Task: estimate the ML-r²SCAN result for In2Ir3Mg (P4/mmm).
Answer: interband part of Im ε(ω) at a photon energy of 1.5 eV 18.6

Q: What does ML-r²SCAN give for Sr4SiAg12GeAu2 (P4/mmm)?
A: The interband part of Im ε(ω) at a photon energy of 1.5 eV is 18.7.

Task: estimate the ML-r²SCAN result for GaInPd2 (P6_3/mmc).
Answer: interband part of Im ε(ω) at a photon energy of 1.5 eV 14.5

Task: estimate the ML-r²SCAN result for IrNiOs3Pt3V8 (P222_1).
Answer: interband part of Im ε(ω) at a photon energy of 1.5 eV 41.7

Task: estimate the ML-r²SCAN result for BiCePd2 (Pmmn).
Answer: interband part of Im ε(ω) at a photon energy of 1.5 eV 23.7

Task: estimate the ML-r²SCAN result for Ga3NNi4Pd3Zn4 (R-3m).
Answer: interband part of Im ε(ω) at a photon energy of 1.5 eV 15.6

Q: What does ML-r²SCAN give for InLa3Sn2 (C2/c)?
A: The interband part of Im ε(ω) at a photon energy of 1.5 eV is 20.3.

Q: What does ML-r²SCAN give for Co3Pt3SrTi3 (P4/mmm)?
A: The interband part of Im ε(ω) at a photon energy of 1.5 eV is 24.7.

Task: estimate the ML-r²SCAN result for Cu3Mn (Im-3).
Answer: interband part of Im ε(ω) at a photon energy of 1.5 eV 17.5

Task: estimate the ML-r²SCAN result for BiPd4Pt9SbSn (Cm).
Answer: interband part of Im ε(ω) at a photon energy of 1.5 eV 35.0

Task: estimate the ML-r²SCAN result for Al4CaPd5 (P4/mmm).
Answer: interband part of Im ε(ω) at a photon energy of 1.5 eV 10.7

Q: What does ML-r²SCAN give for B3Ge3W10 (Fmm2)?
A: The interband part of Im ε(ω) at a photon energy of 1.5 eV is 31.7.

Q: What does ML-r²SCAN give for Ag3Ni3Sc4Si8 (Cmce)?
A: The interband part of Im ε(ω) at a photon energy of 1.5 eV is 24.3.

Task: estimate the ML-r²SCAN result for Au9La2Mg7Pd12 (Pmm2).
Answer: interband part of Im ε(ω) at a photon energy of 1.5 eV 20.5

Task: estimate the ML-r²SCAN result for Al2Ga2Zn7 (P-62m).
Answer: interband part of Im ε(ω) at a photon energy of 1.5 eV 54.1

Q: What does ML-r²SCAN give for CuPdPtZn3Zr3 (P-3m1)?
A: The interband part of Im ε(ω) at a photon energy of 1.5 eV is 26.2.